Learned estimates of DFT results for possibly hypothetical materials:

Ca2SbO3 [Immm]
functional: ML-DFT (r2SCAN)
remark: without LO-TO splitting
highest zone-center phonon frequency: 537 cm-1

Ag2CdSiS4 [P-42m, No. 111], (001) facet
functional: ML-DFT (r2SCAN)
ionization energy: 5.17 eV

Ca2AlCu3B4Rh5 [R-3m, No. 166], (01-15) facet
functional: ML-DFT-PBEsol
work function: 4.06 eV

Ge5SeS4 [P21/c], at 300 K
functional: ML-r²SCAN+rVV10
isotopically pure lattice thermal conductivity: 3.4 W/(m K)